Surrogate-model predictions

Q: What does ML-HSE06 give for the Cl_N-Lu_Ga pair in wurtzite GaN?
A: The binding energy for Cl_N(+2) + Lu_Ga(0) → Cl_N–Lu_Ga(+2) is 0.1 eV.

Q: What does ML-predicted HSE06 give for Cu substituting for W directly beside substitutional Zr on the W site in 2H-WS2?
A: The binding energy of the -1 complex is 0.69 eV.

Q: What does ML-estimated HSE06 give for the O vacancy beside substitutional Re on the Al sublattice in α-Al2O3?
A: The binding energy of the pair in charge state +3 is -0.52 eV.

Q: What does ML-predicted HSE06 give for the 1NN complex of a single S atom replacing As with the Hf-on-Al substitution in B3 AlAs?
A: The binding energy for all-neutral constituents is 0.62 eV.